# Values estimated by a neural network for possibly hypothetical materials

## Ra6Ca2Nb4Se8O33 (#1)
ML-HSE06 results
estimated band gap: 4.15 eV

## AsOClF2 (#62)
ML-HSE06+D3 results
estimated band gap: 5.27 eV

## C15H10KBrO5 (#4)
ML-HSE06 results
estimated band gap: 3.87 eV

## K3AlO3 (#176)
ML-HSE06 results
estimated band gap: 3.97 eV

## Cs2U3WO12 (#2)
ML-HSE06 results
estimated band gap: 2.28 eV

## C40H34N4 (#2)
ML-HSE06 results
estimated band gap: 2.15 eV

## AlMo3O6 (R32)
ML-HSE06 results
estimated band gap: 2.18 eV

## Na4Hf2MgZnS8 (#33)
ML-HSE06 results
estimated band gap: 2.95 eV

## HgCd7S8 (#216)
ML-G0W0 with spin-orbit coupling results
estimated band gap: 1.99 eV

## CsNaPdBr4 (#47)
ML-HSE06 results
estimated band gap: 2.55 eV

## SrNi(MoO4)2 (C2/m)
ML-HSE06 results
estimated band gap: 4.87 eV

## GeSi3O4 (Pmn21)
ML-DD-RSH-CAM with spin-orbit coupling results
estimated band gap: 4.07 eV

## CdZn4Se5 (#160)
ML-HSE06 results
estimated band gap: 1.93 eV

## Cs3NaAl4Se8 (Pc)
ML-DD-RSH-CAM with spin-orbit coupling results
estimated band gap: 4.70 eV

## KLaW2O8 (I-4)
ML-HSE06 results
estimated band gap: 5.79 eV

## C4H14Br4N2O2V (P-1)
ML-HSE06 results
estimated band gap: 3.55 eV